Estimated by a model fitted to DFT

1. hafnium(10-10) covered by cubic lanthanum(100): ML-estimated r²SCAN+rVV10 work of separation 2.61 J/m²
2. copper gallium telluride (110) covered by BaNb7O9(001): ML-estimated r²SCAN+rVV10 (remark: this method failed a lab check: work of separation) work of separation 0.7 J/m²
3. Pt3Sn(111) on KTaO3(110) (cubic perovskite structure): ML-estimated r²SCAN+rVV10 (remark: this method failed a lab check: a work of adhesion's change between two substrates) work of separation 0.72 J/m²
4. aluminum nitride (10-10) covered by 6H silicon carbide (10-10): ML-estimated r²SCAN+rVV10 work of separation 4.41 J/m²
5. Pm-3m ZrIr3(110) on Cmcm YGe3(021): ML-estimated r²SCAN+rVV10 work of separation 4.06 J/m²
6. I4/mmm Pt2Si(112) on I4/mcm Zr2Ni(101): ML-estimated r²SCAN+rVV10 work of separation 4.04 J/m²
7. Na2PtO2(011) covered by lithium peroxide (0001): ML-estimated r²SCAN+rVV10 work of separation 1.84 J/m²
8. molybdenum diselenide (0001) covered by MgCu2(100): ML-estimated r²SCAN+rVV10 (remark: this method failed a lab check: work of separation) work of separation 0.93 J/m²